Rough figures, taken from calculations and perturbed at random

According to approximate r²SCAN, Zr hopping between interstitial positions in zincblende boron monoarsenide in F-43m (charge state 0) has a migration energy (E_m) for three-dimensional transport of 2.43 eV.

According to approximate HSE06, a complex of B at the Si position and P at the Si position (BSi–PSi) in HfSiO4 (hafnium(IV) silicate) in I4_1/amd (remark: some electrons of B_Si–P_Si(-4) may be the host's own; B_Si–P_Si(-4) may not be converged; some electrons of P_Si(-3) may be the host's own) has a complex binding energy ((B_Si-P_Si)^-4 from B_Si^-1 + P_Si^-3, > 0 is attractive) of -0.04 eV.

At the approximate HSE06 level, Al on Ga's site next to Li on Ga's site in beta-Ga2O3 in C2/m shows a complex binding energy ((Al_Ga-Li_Ga)^+1 from Al_Ga^0 + Li_Ga^+1, > 0 is attractive) of -0.06 eV.

According to approximate HSE06, a complex of Y at the Al position and Zr at the Al position (YAl–ZrAl) in sapphire (aluminum(III) oxide) (remark: some electrons of Y_Al–Zr_Al(-2) may be the host's own) has a trap level E_t − E_v (−2/−1) of 7.86 eV.

According to approximate HSE06, Ga on Si's site next to P on C's site in 4H-SiC in P63mc has a complex binding energy (n-type limit, E_F = E_c, > 0 is attractive) of 0.63 eV.

At the approximate HSE06 level, a complex of Be at the Ga position and a missing Ga atom (BeGa–VGa) in zincblende gallium monoarsenide (remark: Be_Ga–v_Ga(0) can rearrange into a lower defect; the host may rearrange around Be_Ga–v_Ga(0); Be_Ga–v_Ga can rearrange into a lower defect; v_Ga can rearrange into a lower defect) shows a complex binding energy (p-type limit, E_F = E_v, > 0 is attractive) of 0.43 eV.

At the approximate HSE06 level, Ta on Hf's site next to interstitial H in monoclinic HfO2 in P21/c shows a trap level E_t − E_v (0/+2) of 3.81 eV.

According to approximate HSE06, Al on Ga's site next to Mg on Ga's site in wurtzite GaN in P63mc has a complex binding energy ((Al_Ga-Mg_Ga)^0 from Al_Ga^0 + Mg_Ga^0, > 0 is attractive) of -0.09 eV.

At the approximate HSE06 level, C on N's site next to a vacancy of Al in wurtzite AlN in P63mc (remark: C_N–v_Al(+5) can rearrange into a lower defect; C_N–v_Al(+5) may not be converged; C_N–v_Al(+4) can rearrange into a lower defect; C_N–v_Al(+4) may not be converged; C_N–v_Al can rearrange into a lower defect) shows a trap level E_t − E_v (+4/+5) of 0.1 eV.

At the approximate r²SCAN level, Ag hopping between interstitial positions in rhombohedral lanthanum aluminium oxide in R-3c (charge state +1) shows a migration energy (E_m) for three-dimensional transport of 0.88 eV.

According to approximate HSE06, F on O's site next to a vacancy of Ge in rutile GeO2 in P42/mnm (remark: F_O–v_Ge(+1) can rearrange into a lower defect; the host may rearrange around F_O–v_Ge(+1); the host may rearrange around F_O–v_Ge(0); F_O–v_Ge can rearrange into a lower defect) has a trap level E_t − E_v (0/+1) of 1.06 eV.

According to approximate HSE06, a complex of Ge at the Si position and N at the O position (GeSi–NO) in α-quartz silicon(IV) oxide has a complex binding energy ((Ge_Si-N_O)^+1 from Ge_Si^0 + N_O^+1, > 0 is attractive) of -0.34 eV.

At the approximate r²SCAN level, Zn hopping between interstitial positions in zincblende cadmium(II) telluride in F-43m (charge state +2) shows a migration energy (E_m) for three-dimensional transport of 0.07 eV.

At the approximate HSE06 level, Sb migration by the interstitial mechanism in SnO2 in P42/mnm (rutile, charge +5) (remark: In r2SCAN a form with the displaced host atom further from the guest, or the host further rearranged, lies up to 0.4 eV below the lowest compact form) shows an E_m along [0 0 1] of 1.71 eV.

At the approximate r²SCAN level, diffusion of B-site Zn via B vacancies in zincblende boron nitride in F-43m (charge state -4) (remark: The guest and the vacancy have formal charges of one sign, so they may repel, and be kept together only by the definition) shows a migration energy (E_m) for three-dimensional transport of 3.22 eV.

According to approximate HSE06, a complex of C at the O position and Cl at the O position (CO–ClO) in monoclinic zirconium(IV) oxide (remark: a level of C_O–Cl_O may be missing) has a trap level E_t − E_v (−2/−1) of 5.16 eV.